Machine-learning estimates, not calculations

C2/m Ni3Sn4(001) on I4/mmm MoSi2(110); surrogate r2SCAN+rVV10; work of separation: 2.67 J m-2
Ir(110)/Nb$_{5}$Si$_{3}$(110) interface; surrogate r2SCAN+rVV10; work of separation: 5.68 J m-2
Mg(0001) coating on WO$_{3}$(001) (monoclinic tungsten trioxide structure); surrogate r2SCAN+rVV10 (remark: this method failed a lab check: a work of adhesion's change between two substrates); work of separation: 1.91 J m-2
Lu(10$\bar{1}$1)/AlInN$_{2}$(010) [wurtzite (10-10)] interface; surrogate r2SCAN+rVV10 (remark: this method failed a lab check: work of separation); work of separation: 3.17 J m-2
VB$_{2}$(10$\bar{1}$1)/PtSn(10$\bar{1}$0) interface; surrogate r2SCAN+rVV10; work of separation: 1.58 J m-2
V$_{5}$Si$_{3}$(110)/Ta(111) interface; surrogate r2SCAN+rVV10; work of separation: 4.78 J m-2
KCl(100)/cubic ZrO$_{2}$(111) interface; surrogate r2SCAN+rVV10; work of separation: 0.35 J m-2
SrPd$_{2}$(100)/TiO$_{2}$(112) [I4$_{1}$/amd] interface; surrogate r2SCAN+rVV10 (remark: this method failed a lab check: work of separation); work of separation: 1.46 J m-2
BaPd(010)/TmTl(111) interface; surrogate r2SCAN+rVV10; work of separation: 1.32 J m-2
TiSi$_{2}$(111) [Fddd]/Pd$_{2}$B(101) interface; surrogate r2SCAN+rVV10; work of separation: 2.67 J m-2
Pd$_{3}$B(001)/FeP$_{2}$(001) interface; surrogate r2SCAN+rVV10 (remark: this method failed a lab check: work of separation); work of separation: 2.87 J m-2
AlB2-type YSi$_{2}$(10$\bar{1}$0)/Zr$_{3}$Ge(100) interface; surrogate r2SCAN+rVV10; work of separation: 3.49 J m-2